Estimated by a model fitted to DFT

| crystal | theory | remark | result |
|---|---|---|---|
| Im-3m Ta(110) on I4/mmm In(110) | ML-predicted r2SCAN+rVV10 | - | work of interfacial separation 2.72 J m-2 |
| Fm-3m NaH(100) on I41/amd ScVO4(101) | ML-predicted r2SCAN+rVV10 | - | work of interfacial separation 0.92 J m-2 |
| Pm-3m TmMg(100) on I4/mcm Hf2Si(211) | ML-predicted r2SCAN+rVV10 | - | work of interfacial separation 2.69 J m-2 |
| Mn₂Au(001) on a KBr(110) substrate | ML-predicted r2SCAN+rVV10 | this method failed a lab check: work of separation | work of interfacial separation 0.45 J m-2 |
| CeO₂(110) on a CaMoO₄(001) substrate | ML-predicted r2SCAN+rVV10 | - | work of interfacial separation 0.96 J m-2 |
| Cmcm VB(010) on P63/mmc Cr2AlC(10-10) | ML-predicted r2SCAN+rVV10 | - | work of interfacial separation 3.94 J m-2 |
| NdPt₂(110) on a PtIn₂(110) substrate | ML-predicted r2SCAN+rVV10 | - | work of interfacial separation 2.4 J m-2 |
| Ti₂N(111) (anti-rutile structure)–Ir(001) interface | ML-predicted r2SCAN+rVV10 | this method has passed no lab check, and failed one on pairs that react | work of separation (WoS) 4.72 J m-2 |